Machine-learning estimates, not calculations

Q: What does ML-HSE06 give for a complex of Al substituting for Si and Ge replacing a C atom in 4H-SiC (P63mc) (remark: shallow levels aren't counted)?
A: The ε(+1/0) above the valence band maximum is 0.34 eV.

Task: estimate the ML-estimated r2SCAN result for W(i) in charge state +4 in rhombohedral LiTaO3.
Answer: hopping barrier for long-range diffusion 2.97 eV

Q: What does estimated HSE06 give for one Hf atom in place of a host Ga atom next to Hf occupying one Ga site in wurtzite GaN (P63mc) (remark: shallow levels aren't counted)?
A: The ε(+2/+1) − E_V is 2.99 eV.

Task: estimate the surrogate r2SCAN result for P interstitial, q = +3 in SrTiO3 (tetragonal).
Answer: hopping barrier for long-range diffusion 1.7 eV

Task: estimate the ML-HSE06 result for interstitial nickel beside a tin atom occupying a hafnium site in monoclinic HfO2.
Answer: binding energy for all-neutral constituents 0.39 eV

Task: estimate the estimated HSE06 result for the Cl_O-Be_i complex in m-ZrO2 (remark: shallow levels aren't counted).
Answer: 0/-1 thermodynamic level (from VBM) 4.86 eV

Q: What does estimated HSE06 give for Te occupying one Ge site and the Na interstitial side by side in diamond-cubic Ge (Fd-3m)?
A: The pair binding energy (Te_Ge(+2) + Na_i(+1) → Te_Ge–Na_i(+3)) is -0.54 eV.

Task: estimate the ML-predicted HSE06 result for one Mn atom in place of a host Al atom directly beside one Ti atom in place of a host Al atom in θ-Al2O3 (C2/m).
Answer: binding energy evaluated at the valence band's top -1.02 eV